crystal	space group	method	effective mass of conduction electrons within the a–b plane [m_e]
FrCrMo2O8	P-3m1	ML-r2SCAN+U	1.66